Estimates for ideal, clean interfaces

formula, method, interface separation energy [J/m2]
Fe3Al (111) deposited on YGe (001), surrogate r2SCAN+rVV10, 2.5
tetragonal HfO2 (101) deposited on InN (0001)A, surrogate r2SCAN+rVV10, 1.9